Output of a DFT surrogate for possibly hypothetical materials (not first-principles results).

Calculations on ordered CuGaTe$_{0.5}$S$_{1.5}$ in C2 with ML-r²SCAN (remark: without LO-TO splitting) yield a maximum zone-center phonon frequency (no LO-TO splitting) of 335 1/cm.
With ML-r²SCAN, we obtain for TaRuO$_{4}$ in I4$_{1}$md (remark: without LO-TO splitting) a maximum zone-center phonon frequency (no LO-TO splitting) of 828 1/cm.
Calculations on Ca3Ag2Fe2O5Te2 in I4/mmm with ML-r²SCAN (remark: without LO-TO splitting) yield a maximum zone-center phonon frequency (no LO-TO splitting) of 690 1/cm.
With ML-r2SCAN+U, we obtain for ScCoO3 in C2/c (remark: without LO-TO splitting) a maximum zone-center phonon frequency (no LO-TO splitting) of 691 1/cm.
Calculations on LiYTe$_{2}$ in P2/m with ML-r2SCAN+rVV10 (remark: without LO-TO splitting) yield a maximum zone-center phonon frequency (no LO-TO splitting) of 275 1/cm.
Calculations on WTeO$_{4}$ in Pnc2 with ML-r²SCAN (remark: without LO-TO splitting) yield a maximum zone-center phonon frequency (no LO-TO splitting) of 887 1/cm.
With ML-r²SCAN, we obtain for YNi$_{4}$B in Cmmm (remark: without LO-TO splitting) a maximum zone-center phonon frequency (no LO-TO splitting) of 636 1/cm.
With ML-r2SCAN+rVV10, we obtain for Cs$_{7}$Fe$_{4}$SeS$_{7}$ in Cc (remark: without LO-TO splitting) a maximum zone-center phonon frequency (no LO-TO splitting) of 384 1/cm.
Calculations on RbGaSiO$_{4}$ in P31c with ML-PBEsol+U (remark: without LO-TO splitting) yield a maximum zone-center phonon frequency (no LO-TO splitting) of 1061 1/cm.
With ML-r²SCAN, we obtain for RhCoAs in P-62m (remark: without LO-TO splitting) a maximum zone-center phonon frequency (no LO-TO splitting) of 285 1/cm.
With ML-r2SCAN+rVV10, we obtain for Ga5Sn2Bi3S2O3 in Pm (remark: without LO-TO splitting) a maximum zone-center phonon frequency (no LO-TO splitting) of 579 1/cm.
With ML-r2SCANh, we obtain for PbPt$_{2}$O$_{6}$ in C2 (remark: without LO-TO splitting) a maximum zone-center phonon frequency (no LO-TO splitting) of 642 1/cm.